All values below are estimates from a machine-learned model of what the named method would give, not calculations or measurements. Some random noise has been added.

If estimated r2SCAN+rVV10 is used for rhombohedral perovskite-type LaAlO3(11-20) covered first with 4.9 Mg atoms per square nanometre and then with K(110) (remark: this method failed a lab check: a work of adhesion's change between two substrates), the resulting relaxed separation work is 0.54 J m⁻².
Within the estimated DFT-r2SCAN approximation, the impurity-modified work of separation for Mg(0001) on anti-rutile-type Ti2N(111) with 13.2 atoms/nm² of S trapped beneath the film (remark: not checked against measurements) takes the value about 2.3 J m⁻².
The estimated r2SCAN+rVV10 result for the relaxed interfacial work of separation of the Nb(110)/B-terminated CuAl2-type Ta2B(001) interface after the addition of O at 3.0 atoms per nm² (remark: this method has passed no lab check, and failed one on pairs that react) is 4.3 J m⁻².
[estimated DFT-r2SCAN] The best-site segregation energy for Sb on a host lattice site located at the Ge(100)/VSi2 boundary (remark: an idealized interface) is about -1.72 eV.
Method: estimated DFT-r2SCAN; property: solute segregation energy (energy with the dopant at its preferred interface site less that with it in the semiconductor); structure: a substitutional Te atom at the interface between YSi (CrB type) and SiGe(100) (remark: an idealized interface); value: -2.80 eV.
The entry for an extra O atom between lattice sites at the Si(100) face beneath a layer of ScZn (relaxed from COD 1527719) (remark: an idealized interface) records the estimated DFT-r2SCAN bulk-to-interface transfer energy (dopant energy at the best interface site minus that in the semiconductor) as -1.7 eV.
The value we adopt for the estimated DFT-HSE06 binding energy (positive if they attract) (between neutral defects) of interstitial Fe next to interstitial Mo in diamond-cubic Ge (Fd-3m) is 1.79 eV.
The relaxed separation energy per unit area for the Os(0001)/CrB-type VB(111) junction incorporating a sheet density of 1.2e15 H atoms per cm² (remark: not checked against measurements), according to estimated DFT-r2SCAN, is about 2.2 J m⁻².
Property: total binding energy (fully separated minus clustered, neutral charge states throughout); system: a vacancy decorated with one Se and three Sb on adjacent substitutional sites in diamond-cubic germanium (Fd$\bar{3}$m, No. 227); estimated DFT-HSE06 value: 6.9 eV.
The predicted relaxed work of adhesion for the interface between Ir(111) and delafossite-type PtCoO2(01-12) containing N at 0.42 monolayer coverage (remark: this method has passed no lab check, and failed one on pairs that react), using estimated r2SCAN+rVV10, is 1.3 J m⁻².
With exchange and correlation described by estimated DFT-r2SCAN, the segregation energy (energy change on moving the dopant from inside the semiconductor to its most stable interface site) for substitutional Si where Cd (hcp) meets Ge(100) (remark: an idealized interface) is 0.5 eV.
Entry for C on Ti's site next to interstitial vanadium in tetragonal SrTiO3 (I4/mcm): estimated DFT-HSE06 E$_b$ (neutral pair from neutral constituents, positive if bound) = 3.6 eV.
In the case of ZrO2(210) (polar orthorhombic hafnia type) coated with Mo(110), with 0.50 ML of C at the boundary (remark: this method failed a lab check: a work of adhesion's change between two substrates), the film-substrate work of separation (including relaxation, with the impurity remaining on the surface where it is more stable) from estimated r2SCAN+rVV10 is about 1.3 J m⁻².
Estimated DFT-r2SCAN interface segregation energy (lowest-energy interface site minus semiconductor bulk site) for an interface between Rh and Si(100) containing a single B atom replacing Si (remark: an idealized interface): -1.2 eV.
Modelling the H–Pt complex (Hᵢ–Ptᵢ) in zinc telluride (ZnTe) with estimated DFT-HSE06, one finds that the binding energy Eb (neutral pair from neutral constituents, positive means attraction) is 2.03 eV.
Density functional theory with estimated DFT-HSE06 puts the association energy (neutral defects, positive = bound) for substitutional Se paired with Fe in an interstitial position in Ge (germanium) at about 1.17 eV.
